Rough figures, taken from calculations and perturbed at random

Task: estimate the approximate HSE06 result for interstitial Li paired with the S_O substitutional defect at nearest-neighbour distance in monoclinic HfO2 in P21/c (remark: a level of S_O–Li_i may be missing).
Answer: energy lowering upon pairing, S_O(0) + Li_i(+1) → S_O–Li_i(+1) 0.02 eV